Estimates, from a fitted model

Columns: ML-estimated linear thermal expansion coefficient [10⁻⁶/K]; ML-estimated bulk modulus [GPa]
Ag1.99S0.4Te0.6 = 19.4 59
Hf6Sn2GeC5 = 8.0 170
PrCoMo intermetallic = 9.2 100
Ca2H8IrO8 = 17.9 50
Eu2Ge2O7 = 5.8 120
potassium magnesium telluride (K6MgTe4) = 28.9 17
Ba4ZrP4 = 12.8 39
Co3SiNi3Cr3 = 12.8 190
Rb4Zr3Mo8O32 = 18.1 26
niobium tantalum nitride (Nb0.52Ta0.48N0.98) = 5.3 340
ZnP2S0.2O5.8 = 10.6 66
beryllium silver nitride (BeAgN) = 11.1 120
RbTe2O6 = 10.6 110
titanium manganese carbide (Ti2MnC) = 9.5 160
CoOs intermetallic = 7.2 320
LaCe2Ga8AgPd4 = 13.8 100
ErSi3 = 13.2 100
HfS1.9Te0.1 = 11.2 39
Rb3VO4 (rubidium orthovanadate) = 28.3 32
cadmium yttrium oxide (CdY2O4) (space group Fd-3m) = 6.8 140
CaMg(TiO3)2 (space group R-3) = 10.2 150
CaSn6 intermetallic = 18.7 46
K3Eu3Zr6N2O21 = 8.1 130
CrGaTeO6 = 6.1 200
titanium cobalt chloride (Ti0.96Co0.04Cl3) = 28.1 13
F (fluorine) = 44.1 4.0
RbY intermetallic = 30.7 9
indium tantalum carbide (InTa2C) = 7.9 210
hafnium iron carbide (HfFe4C5) = 9.3 240
thulium zirconium oxide (Tm2Zr2O7) = 8.9 170
La6LuSn6BrO22 = 8.9 160
thallium lithium bromide (Tl0.15Li0.85Br) = 45.5 21